Properties predicted by machine learning for real and hypothetical materials (not simulated directly):

Formula; Space group; Theory; Resistivity ρ at 300 K [μΩ·cm]
InIr2Zr; P4/mmm; ML-PBEsol+SOC; 15.7
In2Rh4ScTi; Pm; ML-r2SCAN; 31.5
V2B5; R-3m; ML-r2SCAN; 11.4
In2IrSr; Cmcm; ML-PBEsol+SOC; 28.5
CrGa2Hf2Ru2; Cmmm; ML-r2SCAN; 44.7
Cu4GaMn; P321; ML-PBEsol; 13.7
Co4HfIrV2; C2; ML-r2SCAN; 76
Ga2LaNi; Cmcm; ML-r2SCAN; 47
Hf6Pt2Ru; P-62m; ML-r2SCAN; 98
Au2CaGaMgSi2; C2/m; ML-r2SCAN; 21.7
Ga4MgSn; P-1; ML-r2SCAN; 25.1
P2SeTb3; P-3m1; ML-r2SCAN; 16.6
B2CCaRh2; I4/mmm; ML-r2SCAN; 15.2
AgGa7; Fm-3m; ML-r2SCAN; 10.0
PdSn2Y; Cmcm; ML-r2SCAN; 32.2
PtGa; Pm-3m; ML-r2SCAN; 21.0
OsP3Ru2Ti3; Cm; ML-r2SCAN; 176
La2Pd2Sb; Cmce; ML-r2SCAN; 89
Mn3N4Zr; Pm-3m; ML-r2SCAN; 44.1
AlCa4; Cmcm; ML-r2SCAN; 30.8
TaBi; P-6m2; ML-r2SCAN; 42.3
CCr2; P-31m; ML-r2SCAN; 76
B10CInTi6; Amm2; ML-r2SCAN; 15.7
Hf2InTe; P63/mmc; ML-r2SCAN; 41.6
HfSi; Pnma; ML-r2SCAN; 18.7
YPo; Fm-3m; ML-PBEsol; 51
monoclinic Pt3Si; -; ML-r2SCAN; 30.0
AsLaRh; P-62m; ML-PBEsol+SOC; 148
S8Ta2TiV2; Pmmn; ML-r2SCAN; 153
Ge3LaOs; I4mm; ML-r2SCAN; 31.0
Os4Sc11; Fm-3m; ML-r2SCAN; 212
B12Hf; Fm-3m; ML-r2SCAN; 23.2